Machine-learning estimates, not calculations

Task: estimate the ML-predicted r2SCAN+rVV10 result for LaRh(010) (Cmcm) deposited on VRh3(110) (Pm-3m).
Answer: work of separation 3.18 J/m²

Task: estimate the ML-predicted r2SCAN+rVV10 result for Y2BiO2(101) (I4/mmm) deposited on Nb(110) (Im-3m).
Answer: work of separation 2.08 J/m²

Task: estimate the ML-predicted r2SCAN+rVV10 result for HfTe3(001) (P2_1/m) deposited on HfB2(11-20) (P6/mmm).
Answer: work of separation 1.19 J/m²

Q: What does ML-predicted r2SCAN+rVV10 give for NaMgAs(001) (P4/nmm) deposited on BeO(10-10) (P6_3mc)?
A: The work of separation is 0.74 J/m².

Q: What does ML-predicted r2SCAN+rVV10 give for Mo(110) (Im-3m) deposited on Pd5B2(100) (C2/c)?
A: The work of separation is 4.07 J/m².

Task: estimate the ML-predicted r2SCAN+rVV10 result for V5Si3(100) (I4/mcm) deposited on MgWO4(010) (P2/c) (remark: this method failed a lab check: work of separation).
Answer: work of separation 2.23 J/m²

Q: What does ML-predicted r2SCAN+rVV10 give for ZrRh3(110) (Pm-3m) deposited on YPt2(110) (Fd-3m)?
A: The work of separation is 4.37 J/m².

Task: estimate the ML-predicted r2SCAN+rVV10 result for Ba(110) on a ZnO(10−10) substrate (remark: this method failed a lab check: a work of adhesion's change between two substrates).
Answer: work of separation 1.54 J/m²

Task: estimate the ML-predicted r2SCAN+rVV10 result for R-3m Ti8C5(01-12) on P4/mmm FeNi(101).
Answer: work of separation 3.5 J/m²

Q: What does ML-predicted r2SCAN+rVV10 give for TiNiSn(110) (F-43m) deposited on ScTaO4(110) (P2/c)?
A: The work of separation is 1.29 J/m².

Q: What does ML-predicted r2SCAN+rVV10 give for MnIr(101) (P4/mmm) deposited on KLaTe2(0001) (R-3m) (remark: this method failed a lab check: work of separation)?
A: The work of separation is 0.44 J/m².

Q: What does ML-predicted r2SCAN+rVV10 give for Fm-3m SnF3(100) on Fm-3m LiH(100)?
A: The work of separation is 0.45 J/m².